Surrogate-model predictions for possibly hypothetical materials (not simulated directly):

A (100) slab of Pt3Te4 in C2/m was studied in ML-RPBE, where its adsorption energy of OOH by RPBE equals 4.30 eV.

A (11-21) slab of Zr5Al2Zn10Sn3 in P-62m was studied in ML-RPBE, where its adsorption energy of O by RPBE equals -1.91 eV.

Within ML-RPBE, the (110) surface of Ti5Se4 in I4/m is found to have an adsorption energy of O by RPBE of -1.17 eV.

A (010) slab of ScZn2 in Cmmm was studied in ML-RPBE, where its adsorption energy of N by RPBE equals -1.50 eV.

The (001) surface of LaC2N3 in P21/c was studied in an ML model of the study of adsorption in HSE06 (starting from r2SCAN's structures), where its adsorption energy of O by HSE06 equals 2.09 eV.

The (0001) surface of MnFe2Sn2 in P-3m1 was studied in ML-BEEF-vdW, on RPBE's structures, where its adsorption energy of H by BEEF-vdW equals -0.31 eV.

Within an ML model of the study of adsorption in HSE06 (starting from r2SCAN's structures), the (10-12) surface of NiIr5 in P-62m is found to have an adsorption energy of H by HSE06 of -0.71 eV.

Within ML-RPBE, a (110) slab of Zr5Ru8Al5 in I4/m is found to have an adsorption energy of H by RPBE of -0.79 eV.

A (010) slab of Ga4Si in P2/c was studied in ML-r2SCAN, where its adsorption energy of S by r2SCAN equals -0.86 eV.

Within ML-r2SCAN, a (310) slab of Y5Pt4AuSnSb4 in I-4 is found to have an adsorption energy of O by r2SCAN of -1.41 eV.

Within an ML model of the study of adsorption in HSE06 (starting from r2SCAN's structures), a (11-20) slab of Mg2Ti3Co6Si3B in P-3m1 is found to have an adsorption energy of NH3 by HSE06 of -1.32 eV.

A (001) slab of Pd3Au2In4 in C2/m was studied in an ML model of the study of adsorption in HSE06+D4 (starting from r2SCAN's structures), where its adsorption energy of S by HSE06+D4 equals -0.51 eV.

Within ML-r2SCAN, a (110) slab of Mo3Al2S in P4132 is found to have an adsorption energy of N by r2SCAN of -1.27 eV.

Within ML-r2SCAN, the (0001) surface of MnZn2Ag3 in P-3m1 is found to have an adsorption energy of H by r2SCAN of 0.18 eV.

A (102) slab of Zr3Se in Pnma was studied in ML-RPBE, where its adsorption energy of H by RPBE equals -1.12 eV.

Within ML-RPBE, a (121) slab of Ag4Ge in I4/m is found to have an adsorption energy of H by RPBE of 0.25 eV.